## two-layer TiCl2
ML-r2SCAN+rVV10 results
remark: this method failed a lab check
work of separation: 0.198 J/m²